Surrogate-model predictions

surrogate r2SCAN+rVV10 run on iridium(100) on strontium metatantalate (100) (remark: this method failed a lab check: work of separation) finished: work of separation = 1.21 J/m2
surrogate r2SCAN+rVV10 run on Ca₂PI(0001) on lithium bromide (110) finished: work of separation = 0.17 J/m2
surrogate r2SCAN+rVV10 run on zinc hexafluorostannate (01-12) on trigonal germanium dioxide (10-10) finished: work of separation = 1.91 J/m2
surrogate r2SCAN+rVV10 run on lithium(100) on Pd₃Sn(111) finished: work of separation = 2.08 J/m2